Surrogate-model predictions (not simulated directly):

ML-r²SCAN gives CsFe6Te in R-3m an estimated band gap of 0.00 eV.
ML-r2SCAN+rVV10 gives HfTi2O6 in I41/amd an estimated band gap of 2.85 eV.
ML-r²SCAN gives Au4Be15Ga3Ru2 in P4_2/mnm an estimated band gap of 0.00 eV.
ML-r2SCAN+U predicts that BaCaAl3F13 in Cm has an estimated band gap of 7.71 eV.